Estimated by a model fitted to DFT

Crystal; Method; Remark; Result
Ba(110) on HfO2(100) (polar orthorhombic hafnia structure); estimated r2SCAN+rVV10; this method failed a lab check: a work of adhesion's change between two substrates; work of separation (WoS) 1.3 J/m^2
V(110) on a rutile-structured IrO₂(110) substrate; estimated r2SCAN+rVV10; this method has passed no lab check, and failed one on pairs that react; work of separation (WoS) 5.59 J/m^2
Nb₆C₅(111̄) deposited on Mg(101̄0); estimated r2SCAN+rVV10; -; work of interfacial separation 2.99 J/m^2
Fm-3m Pb(110) on Fm-3m TiN(100); estimated r2SCAN+rVV10; -; work of interfacial separation 0.79 J/m^2
Ca(111) on a cubic perovskite-structured KTaO₃(110) substrate; estimated r2SCAN+rVV10; this method failed a lab check: a work of adhesion's change between two substrates; work of separation (WoS) 1.42 J/m^2
V(110) deposited on HfTe₂(0001); estimated r2SCAN+rVV10; -; work of interfacial separation 1.53 J/m^2
ThRh₃(100) deposited on Nb(110); estimated r2SCAN+rVV10; -; work of interfacial separation 5.34 J/m^2
PmPo(100) deposited on BaZrO₃(100); estimated r2SCAN+rVV10; this method failed a lab check: work of separation; work of interfacial separation 0.9 J/m^2
TaGe₂(0001) deposited on SrF₂(111); estimated r2SCAN+rVV10; this method failed a lab check: work of separation; work of interfacial separation 0.81 J/m^2
TaN(101̄0) (P6̄m2) deposited on orthorhombic BaTiO₃(100); estimated r2SCAN+rVV10; this method failed a lab check: work of separation; work of interfacial separation 2.01 J/m^2
I4/mcm Ta2Ni(101) on Pnma SrCO3(001); estimated r2SCAN+rVV10; this method failed a lab check: work of separation; work of interfacial separation 1.38 J/m^2
Pm-3m BaNbO3(100) on P4/mmm Ba2Nb5O9(001); estimated r2SCAN+rVV10; -; work of interfacial separation 2.87 J/m^2
Al(110) deposited on NaTmS₂(0001); estimated r2SCAN+rVV10; this method failed a lab check: work of separation; work of interfacial separation 0.6 J/m^2
I41/amd Sn(100) on C2/m Ni3Sn4(001); estimated r2SCAN+rVV10; -; work of interfacial separation 1.38 J/m^2
Nb₃Sn(110) deposited on ZrTe(101̄0); estimated r2SCAN+rVV10; -; work of interfacial separation 1.84 J/m^2
Ga(010) on a rhenium trioxide-structured ReO₃(110) substrate; estimated r2SCAN+rVV10; this method has passed no lab check, and failed one on pairs that react; work of separation (WoS) 0.97 J/m^2
Fm-3m Cu(111) on I41md NbP(103); estimated r2SCAN+rVV10; -; work of interfacial separation 2.95 J/m^2
Fm-3m NbN(100) on Fd-3m Si(100); estimated r2SCAN+rVV10; this method failed a lab check: work of separation; work of interfacial separation 1.73 J/m^2
Li(110) on a MnP-structured NiGe(011) substrate; estimated r2SCAN+rVV10; this method has passed no lab check, and failed one on pairs that react; work of separation (WoS) 2.28 J/m^2
Fm-3m Al(100) on Cmc21 K2Se3(010); estimated r2SCAN+rVV10; this method failed a lab check: work of separation; work of interfacial separation 1.58 J/m^2
Pt(001) on a TaN-terminated ε-Fe2N-structured Ta₂N(112̄1) substrate; estimated r2SCAN+rVV10; this method has passed no lab check, and failed one on pairs that react; work of separation (WoS) 5.37 J/m^2
La₂GeI₂(0001) deposited on GaAs(110); estimated r2SCAN+rVV10; -; work of interfacial separation 0.2 J/m^2
P-3m1 Ti2O(01-11) on Fm-3m Ir2P(110); estimated r2SCAN+rVV10; -; work of interfacial separation 4.18 J/m^2
Hf₅Te₄(110) deposited on cubic GaN(110); estimated r2SCAN+rVV10; this method failed a lab check: work of separation; work of interfacial separation 1.08 J/m^2